Machine-learning estimates, not calculations

- Ga2O3 (space group C2/m), interstitial Te diffusion, β-phase, charge +2: ML-predicted HSE06 diffusion barrier 0.84 eV
- θ-Al2O3, As(i)^+1: estimated r2SCAN migration barrier 0.41 eV
- zinc-blende GaSb, interstitially diffusing Lu in charge state +3: estimated HSE06 migration barrier 1.5 eV
- CaF2 (space group Fm-3m), substitutional Te on the F sublattice diffusing with a F vacancy, q = 0, fluorite-type: ML-estimated r2SCAN kinetic barrier to long-range diffusion 2.3 eV
- SiC (space group F-43m), Mn hopping via vacancies, 3C, on Si's site, paired with a vacancy of Si, charge 0: surrogate r2SCAN energy barrier for diffusion (excluding formation) 4.8 eV
- SnO2 (space group P42/mnm), germanium migration by the vacancy mechanism, rutile, on Sn's site, paired with a vacancy of Sn, charge -4: ML-HSE06 hopping barrier for long-range diffusion 2.51 eV
- β-Si$_3$N$_4$, vanadium hopping between interstitial positions, q=+1: ML-predicted hybrid DFT (HSE06) migration barrier 0.63 eV
- zinc-blende ZnTe, mobile interstitial Mo with charge +3: ML-estimated r2SCAN migration barrier 1.38 eV
- GaAs, interstitial Ge in the -2 charge state, zinc-blende: ML-estimated r2SCAN kinetic barrier to long-range diffusion 0.93 eV
- polar orthorhombic HfO2, mobile interstitial S carrying total charge 0: ML-estimated r2SCAN hopping barrier for long-range diffusion 0.92 eV
- Ge (space group Fd-3m), migration of interstitial ruthenium, diamond-cubic, charge +2: estimated r2SCAN hopping barrier for long-range diffusion 0.87 eV
- GaP (space group F-43m), vacancy-mediated Ba diffusion, zinc-blende, on Ga's site, paired with a vacancy of Ga, charge -4: surrogate HSE06 migration barrier 2.5 eV
- GeO2, Fe in interstitial configuration in charge state 0, α-quartz: ML-estimated HSE06 migration barrier 0.36 eV